{"compound": "Au8Si", "space_group": "No. 139", "method": "ML-DFT (r2SCAN)", "elastic constant C11 [GPa]": 170}
{"compound": "Sr3Ca3Si6Ni7Rh3", "space_group": "R-3m", "method": "ML-DFT (r2SCAN)", "elastic constant C11 [GPa]": 179}
{"compound": "MgRhTiSb2", "space_group": "No. 129", "method": "ML-DFT (r2SCAN)", "elastic constant C11 [GPa]": 136}
{"compound": "TiScMoGe", "space_group": "No. 99", "method": "ML-DFT (r2SCAN)", "elastic constant C11 [GPa]": 203}
{"compound": "Ba2AgCuF8", "space_group": "No. 2", "method": "ML-DFT (r2SCAN)", "elastic constant C11 [GPa]": 78}
{"compound": "Hg2Zn3Te5", "space_group": "No. 115", "method": "ML-r2SCAN+rVV10 and r2SCAN", "elastic constant C11 [GPa]": 80}
{"compound": "ScHfCuZn", "space_group": "No. 216", "method": "ML-DFT (r2SCAN)", "elastic constant C11 [GPa]": 147}
{"compound": "SrYCuS3", "space_group": "No. 11", "method": "ML-DFT (r2SCAN)", "elastic constant C11 [GPa]": 102}
{"compound": "TaNi2Zn", "space_group": "No. 225", "method": "ML-DFT (r2SCAN)", "elastic constant C11 [GPa]": 251}
{"compound": "PbSn3Te4", "space_group": "Pm-3m", "method": "ML-r2SCAN+rVV10", "elastic constant C11 [GPa]": 113}
{"compound": "Cr3Tl2Sb2", "space_group": "No. 166", "method": "ML-DFT (r2SCAN)", "elastic constant C11 [GPa]": 78}
{"compound": "Ba2PdAl3", "space_group": "P63/mmc", "method": "ML-DFT (r2SCAN)", "elastic constant C11 [GPa]": 74}
{"compound": "Y3Ga5SnO14", "space_group": "No. 150", "method": "ML-DFT (r2SCAN)", "elastic constant C11 [GPa]": 184}
{"compound": "Y4Rh9Ga5", "space_group": "No. 25", "method": "ML-DFT (r2SCAN)", "elastic constant C11 [GPa]": 226}
{"compound": "Cr2Pt2SnSb", "space_group": "No. 160", "method": "ML-DFT (r2SCAN)", "elastic constant C11 [GPa]": 180}
{"compound": "Mn2PdB2", "space_group": "No. 127", "method": "ML-DFT (r2SCAN)", "elastic constant C11 [GPa]": 337}
{"compound": "Ti2CuAu", "space_group": "P4mm", "method": "ML-DFT (r2SCAN)", "elastic constant C11 [GPa]": 207}
{"compound": "Nb5MoSn2", "space_group": "No. 115", "method": "ML-DFT (r2SCAN)", "elastic constant C11 [GPa]": 301}
{"compound": "Rb6La3Yb9Sc2O20", "space_group": "No. 155", "method": "ML-DFT (r2SCAN)", "elastic constant C11 [GPa]": 157}
{"compound": "NaBaP3O6N3H3", "space_group": "No. 12", "method": "ML-DFT (r2SCAN)", "elastic constant C11 [GPa]": 90}
{"compound": "Zn2AlGa", "space_group": "No. 139", "method": "ML-DFT (r2SCAN)", "elastic constant C11 [GPa]": 108}
{"compound": "V5GeMn4", "space_group": "No. 123", "method": "ML-DFT (r2SCAN)", "elastic constant C11 [GPa]": 192}
{"compound": "Ba6Mg4Ga7Sn7", "space_group": "P21/m", "method": "ML-DFT (r2SCAN)", "elastic constant C11 [GPa]": 77}
{"compound": "CrTaSe4", "space_group": "P2/m", "method": "ML-r2SCAN+rVV10", "elastic constant C11 [GPa]": 101}